Values estimated by a neural network

Calculations on Tb8Sc4Sn2GeAs9 [Pm-3m] with ML-DFT-r2SCAN yield a C12 of 32 GPa. Calculations on SnP2Se8 [P-4n2] with ML-r2SCAN+rVV10 yield a C12 of 10 GPa. With ML-DFT-r2SCAN, we obtain for the strontium lutetium zinc fluoride SrLuZnF7 [Cm] a C12 of 52 GPa. With ML-DFT-r2SCAN, we obtain for Ge2Cd [Cmcm] a C12 of 36 GPa. With ML-DFT-r2SCAN, we obtain for Pd2WRh3 intermetallic [P4/mmm] a C12 of 132 GPa. Calculations on the barium manganese rhodium phosphide BaMnRhP2 [I-4m2] with ML-DFT-r2SCAN yield a C12 of 38 GPa. Calculations on NaAlGeSe4 [I222] with ML-r2SCAN+rVV10 yield a C12 of 11 GPa. Calculations on PtAuZn4 intermetallic [I41/amd] with ML-DFT-r2SCAN yield a C12 of 94 GPa. Calculations on V2Pt3Al [Cmmm] with ML-DFT-r2SCAN yield a C12 of 109 GPa. With ML-DFT-r2SCAN, we obtain for Fe5RuSb2 [P-4m2] a C12 of 91 GPa. Calculations on VNi14Al [P4/mmm] with ML-DFT-r2SCAN yield a C12 of 148 GPa. With ML-DFT-r2SCAN, we obtain for YInNi2Pd2 intermetallic [P-3m1] a C12 of 113 GPa. With ML-DFT-r2SCAN, we obtain for AgCuPO4 [P21/c] a C12 of 68 GPa. Calculations on LaRh5Si2 [Immm] with ML-DFT-r2SCAN yield a C12 of 138 GPa. With ML-DFT-r2SCAN, we obtain for Zr8Nb2TcRu6W2 [P-4m2] a C12 of 124 GPa. Calculations on Ag4TeSe4 [I4/m] with ML-DFT-r2SCAN yield a C12 of 43 GPa. With ML-DFT-r2SCAN, we obtain for K3In(ClO3)6 [P-1] a C12 of 11 GPa. Calculations on Ni2InSn2 intermetallic [Pmmn] with ML-DFT-r2SCAN yield a C12 of 75 GPa. Calculations on Ca6Mn3Al5In2 intermetallic [C2] with ML-DFT-r2SCAN yield a C12 of 24 GPa. Calculations on Ba2NiF6 [Cmce] with ML-r2SCAN+U yield a C12 of 47 GPa. Calculations on the cesium sodium tin telluride Cs2Na2SnTe4 [P-421c] with ML-r2SCAN+rVV10 yield a C12 of 10 GPa. With ML-DFT-r2SCAN, we obtain for CaGeGaSi2 [I-4m2] a C12 of 63 GPa. Calculations on SrMg5Au6 intermetallic [Cmmm] with ML-DFT-r2SCAN yield a C12 of 53 GPa. With ML-r2SCAN+rVV10, we obtain for ordered NbSe0.25S0.75 [P-6m2] a C12 of 109 GPa.